{"compound": "RbBaThS4F3", "space_group": "R32, rhombohedral", "method": "ML-r²SCAN+rVV10", "density [g/cm³]": 4.44}
{"compound": "Bi3CO2", "space_group": "Fddd, orthorhombic", "method": "ML-r²SCAN", "least unscreened plasma energy over polarisations [eV]": 1.41}
{"compound": "Sc(NO3)3", "space_group": "P21/c", "system": "at 300 K", "method": "ML-r²SCAN+rVV10", "tunnelling percent of conductivity": 36.0}
{"compound": "LiCoMn3O8", "space_group": "P2_13, cubic", "method": "ML-HSE06", "reflectance below the gap": 0.166}